Machine-learning estimates, not calculations

Q: What does estimated HSE06 give for Ag in place of one Si atom next to Ru replacing a Si atom in silicon (remark: shallow levels aren't counted)?
A: The transition level above valence band (0/-1) is 0.96 eV.

Task: estimate the surrogate HSE06 result for Ba on the Y sublattice and substitutional B on the Y site on neighbouring sites in cubic Y2O3 [Ia-3].
Answer: binding energy (positive if they attract) (B_Y(+1) + Ba_Y(-1) → B_Y–Ba_Y(0)) 1.06 eV

Q: What does ML-estimated HSE06 give for a lithium interstitial paired with a nitrogen interstitial in monoclinic ZrO2 [P21/c] (remark: shallow levels aren't counted)?
A: The position of the 0/-1 level above the VBM is 3.38 eV.

Task: estimate the ML-HSE06 result for C substituting for S next to a Li interstitial in bulk 2H-WS2 (remark: shallow levels aren't counted).
Answer: ε(0/-1) − E_V 0.47 eV